Surrogate-model predictions

| Compound | Method | Remark | Result |
|---|---|---|---|
| Pm-3m LaMg(110) on P6/mmm TaB2(10-11) | ML-r²SCAN+rVV10 | - | ideal work of separation (W_sep) 2.63 J/m^2 |
| Pnma LaGaO3(100) on Pnma YScO3(100) | ML-r²SCAN+rVV10 | - | ideal work of separation (W_sep) 3.14 J/m^2 |
| PdHg(110) covered by YZn(111) | ML-r²SCAN+rVV10 | - | ideal work of separation (W_sep) 2.54 J/m^2 |
| TaAs(001) covered by TaN(10-10) (P-6m2) | ML-r²SCAN+rVV10 | - | ideal work of separation (W_sep) 3.61 J/m^2 |
| Nb3Au(100) covered by TaAs(001) | ML-r²SCAN+rVV10 | - | ideal work of separation (W_sep) 4.15 J/m^2 |
| R-3m KSmS2(0001) on Pnma SrCaSi(001) | ML-r²SCAN+rVV10 | - | ideal work of separation (W_sep) 0.61 J/m^2 |
| Ge(111) covered by Cd(0001) | ML-r²SCAN+rVV10 | this method failed a lab check: work of separation | ideal work of separation (W_sep) 1.36 J/m^2 |
| Bi(0001) covered by body-centered cubic W(111) | ML-r²SCAN+rVV10 | - | ideal work of separation (W_sep) 2.2 J/m^2 |
| AlP(110) covered by Ga(001) | ML-r²SCAN+rVV10 | this method failed a lab check: work of separation | ideal work of separation (W_sep) 0.92 J/m^2 |
| ZrPtGe(100) covered by Ti(0001) | ML-r²SCAN+rVV10 | - | ideal work of separation (W_sep) 4.2 J/m^2 |
| ZnSiN2(010) covered by ZrSi(111) | ML-r²SCAN+rVV10 | this method failed a lab check: work of separation | ideal work of separation (W_sep) 1.94 J/m^2 |
| VB2(10-12) covered by TaB2(10-11) | ML-r²SCAN+rVV10 | - | ideal work of separation (W_sep) 3.49 J/m^2 |
| Pb(001) on Ni2Si(210) (Co2Si structure) | ML-r²SCAN+rVV10 | this method has passed no lab check, and failed one on pairs that react | separation work 1.68 J/m^2 |
| MgBe2N2(0001) covered by Al(111) | ML-r²SCAN+rVV10 | this method failed a lab check: work of separation | ideal work of separation (W_sep) 0.88 J/m^2 |
| ThO2(110) covered by AlGaAs2(112) [zincblende (110)] | ML-r²SCAN+rVV10 | - | ideal work of separation (W_sep) 1.44 J/m^2 |
| P4/mmm MnPd(110) on P63mc GaN(10-10) | ML-r²SCAN+rVV10 | this method failed a lab check: work of separation | ideal work of separation (W_sep) 2.2 J/m^2 |